# Estimates from a network trained on simulations (not first-principles results)

According to ML-r2SCAN+D3, amorphous Ga0.18Ge0.35S0.47 (remark: a learned potential made the glass) has a formation energy of -0.3 eV/atom.

At the ML-r2SCAN level, amorphous W71Al29 oxide (remark: a learned potential made the glass) shows a static dielectric constant of 8.

At the ML-r2SCAN level, Y7TiCo16 (P4/n) shows a formation energy of -0.1 eV/atom.

According to ML-r2SCAN+rVV10, monolayer WSSe (S side down) on CoSi2(110) has a unrelaxed work of separation of 0.6 J/m².

According to ML-r2SCAN+rVV10, YH2 (111) with a Nb3Ge (100) overlayer (remark: this method failed a lab check) has a work of separation of 2.1 J/m².

According to ML-r2SCAN, TbTiZnTeAs4P (P4/mmm, no. 123) has a formation energy of -0.6 eV/atom.

At the ML-r2SCAN+rVV10 level, amorphous Ge0.15Te0.56Se0.29 (remark: a learned potential made the glass) shows a density of 5.1 g/cm³.

According to ML-HSE06, the (211) surface of NaCd2Cl5 (I4/mcm) (from the bulk band edges) has an ionization energy of 8.4 eV.

At the ML-r2SCAN+rVV10 with HSE06 band edges level, I4/mmm WSi2(001) on Pnma Sr2Sn(001) (remark: this method failed a lab check) shows an electron barrier of 0.4 eV.

At the ML-r2SCAN+rVV10 level, K2Se (110) with a Pt5Se4 (001) overlayer (remark: this method failed a lab check) shows a work of separation of 0.8 J/m².

According to ML-r2SCAN, Ge3OSe2 (11-20) (P3m1, no. 156) has an adsorption energy of OOH by r2SCAN of 3.5 eV.

According to an ML model of the study of adsorption in HSE06+D4 (starting from r2SCAN's structures), the (001) surface of Ti2Co (P42/mnm) has an adsorption energy of F by HSE06+D4 of -3.0 eV.

According to ML-r2SCAN, Zr26TiO54 (331) (Fm-3m, no. 225) has an ionization energy of 6.5 eV.

At the ML-r2SCAN level, Sc3CoNiRu (P2/m, no. 10) shows a plasma frequency of 3.5 eV.

According to ML-r2SCAN+rVV10, amorphous Al0.41Bi0.38La0.21O1.5 (remark: a learned potential made the glass) has a formation energy of -2.6 eV/atom.

At the ML-r2SCAN level, a single Ba ↔ Al site swap in Ba2Al2S5 (I41/amd, no. 141) (charge: 0) shows an energy to exchange two nearby atoms of 3.8 eV.

At the ML-HSE06 level, Sc on Hf's site in Ca3HfZr2N6 (C2/m) (remark: further charges may be stable) shows a transition level above valence band (+1/0) of 0.0 eV.

According to ML-r2SCAN+rVV10, C6H16F6N2RuTi (P-1, no. 2) has a formation energy of -0.9 eV/atom.

According to ML-r2SCAN with hybrid band edges, the amorphous DyO1.29N0.14–4H-SiC interface (remark: a learned potential made the glass; this method failed a lab check; 4f levels left out) has an electron barrier of -0.2 eV.

At the ML-r2SCAN+rVV10 with HSE06 band edges level, single-layer MoS2 supported on VSe2 (remark: this method failed a lab check) shows an electron barrier of 1.0 eV.

At the ML-HSE06 with spin–orbit coupling level, the In0.3125Ga0.6875As0.3125Sb0.6875/In0.3125Al0.6875As0.5625Sb0.4375 heterojunction, (001) orientation, at the in-plane lattice constant of In0.875Al0.125P (remark: this method failed a lab check) shows an electron barrier from the first layer into the second of 0.4 eV.

According to ML-r2SCAN+rVV10 with HSE06 band edges, Fm-3m Ca(110) on Pm-3m BaSnO3(110) (remark: this method failed a lab check) has an electron barrier of -0.8 eV.

According to ML-HSE06, Ca2La2MgTi3O12 (P1, no. 1) has a formation energy of -3.3 eV/atom.

According to ML-HSE06 with spin–orbit coupling, the In0.1875Al0.8125Sb/In0.4375Al0.5625As0.5Sb0.5 heterojunction, (110) orientation, at the in-plane lattice constant of In0.0625Al0.9375Sb (remark: this method failed a lab check) has an electron barrier from the first layer into the second of -0.7 eV.

At the ML-r2SCAN+rVV10 level, SrMnRhP2 (102) (I-4m2, no. 119) shows a work function of 3.8 eV.

At the ML-r2SCAN+U level, MgTi2O4 (P41, no. 76) (remark: without LO-TO splitting) shows a highest zone-center phonon frequency of 675 cm-1.

At the ML-r2SCAN+rVV10 with HSE06 band edges level, BaSe (100) covered by Rb2O (100) shows a valence offset (film less substrate) of 1.4 eV.

According to ML-HSE06 with spin–orbit coupling, the In0.75Ga0.25As0.5625Sb0.4375/In0.5Al0.375Ga0.125As heterojunction, (110) orientation, at the in-plane lattice constant of GaSb (remark: this method failed a lab check) has an electron barrier from the first layer into the second of 0.0 eV.

According to ML-r2SCAN+rVV10, amorphous Te0.66Hf0.26Y0.08O1.96 (remark: a learned potential made the glass) has a Young's modulus of 58 GPa.

At the ML-r2SCAN+rVV10 with HSE06 band edges level, cubic HfO2 (111) covered by Ca2Sn (101) shows a valence offset (film less substrate) of 4.5 eV.

At the ML-r2SCAN+rVV10 level, amorphous In82Ga11Ge7 oxide (remark: a learned potential made the glass) shows a formation energy of -1.8 eV/atom.

According to ML-r2SCAN, the amorphous ZrO2/crystalline IrN interface, with 7 interfacial O atoms per nm² (remark: a learned potential made the glass; this method failed a lab check) has an effective work function of 5.5 eV.